Nb₃SbP₂O₁₅ (#99) by ML-r²SCAN => electron effective mass 1.08 m_0
aluminum hafnium tantalum oxide AlHf₂TaO₈ (#3) by ML-r²SCAN => electron effective mass 3.5 m_0
LiAl₁₂Zn₂InO₂₁ (#2) by ML-r²SCAN => electron effective mass 1.20 m_0
MgCdCoMoO6 (R-3) by ML-r2SCAN+U => electron effective mass 3.2 m_0
ScGaTeO₆ (#150) by ML-r2SCAN+rVV10 => electron effective mass 0.56 m_0
La₂SeS₄ (#12), carriers: both by ML-HSE06 with spin-orbit coupling where it matters, over all directions => electron effective mass 0.55 m_0
Ag₅PS₄Cl₂ (#38) by ML-r²SCAN => electron effective mass 0.29 m_0
Eu₄OBr₆ (#186) by ML-r2SCAN+rVV10 => electron effective mass 0.40 m_0
CeTiO₃Br (#1) by ML-r2SCAN+U => electron effective mass 5.1 m_0
Rb₂NpO₂F₄ (#12) by ML-r²SCAN => electron effective mass 21.5 m_0
Ba₄Sr₂Nb₃Cr₃O₁₈ (#155) by ML-r²SCAN => electron effective mass 1.47 m_0
Cs-In-Sn-Bi compound Cs₄InSn₂Bi (#15) by ML-r²SCAN => electron effective mass 0.56 m_0
KAg3Se2 (C2/m) by ML-r²SCAN => electron effective mass 0.167 m_0
YPuCl6 (P-1) by ML-r2SCAN+rVV10 => electron effective mass 15.6 m_0
CsRb(N₃)₂ (#97) by ML-r²SCAN => electron effective mass 1.23 m_0
C₃₀H₃₄P₂Se₂ (#1) by ML-r2SCAN+rVV10 => electron effective mass 4.4 m_0